Machine-learning estimates, not calculations

m-ZrO2, pair made of aluminum incorporated on the zirconium sublattice and copper incorporated on the zirconium sublattice by estimated HSE06 → E_bind for n-type limit, EF = Ec (energy cost of separating the pair) -0.03 eV
monoclinic HfO2 (P21/c), Mg on Hf's site next to interstitial O by surrogate HSE06 → E_bind for neutral pair from neutral constituents (energy cost of separating the pair) 1.41 eV
diamond cubic Si, pair made of a sodium interstitial defect and a native silicon interstitial by ML-predicted HSE06 → E_bind for Na_i⁺ + Si_i⁻ + e⁻ -> (Na_i-Si_i)⁻ (energy cost of separating the pair) 1.23 eV
4H-SiC, pair made of boron incorporated on the carbon sublattice and sodium incorporated on the silicon sublattice by ML-HSE06 → E_bind for B_C⁻ + Na_Si⁻ -> (B_C-Na_Si)²⁻ (energy cost of separating the pair) 0.63 eV